Estimated by a model fitted to DFT

{"compound": "Al(001) on N-ended Ti3AlN(111) (antiperovskite structure)", "method": "ML-estimated r²SCAN+rVV10", "remark": "this method has passed no lab check, and failed one on pairs that react", "work of separation W_sep [J/m²]": 2.4}